Estimated by a model fitted to DFT

Calculations on I4/mcm Zr2Si(101) on Cmcm ScGe(111) with ML-predicted r2SCAN+rVV10 yield a work of separation W_sep of 3.1 J/m2.
Calculations on Im-3m Mo(110) on I4/mcm V5Si3(110) with ML-predicted r2SCAN+rVV10 yield a work of separation W_sep of 5 J/m2.
With ML-predicted r2SCAN+rVV10, we obtain for Cmcm CrB(021)/P6/mmm YCu5(0001) a work of separation W_sep of 5 J/m2.
Calculations on P42/mnm IrO2(101) on P42/n Zr3Si(100) with ML-predicted r2SCAN+rVV10 yield a work of separation W_sep of 5.7 J/m2.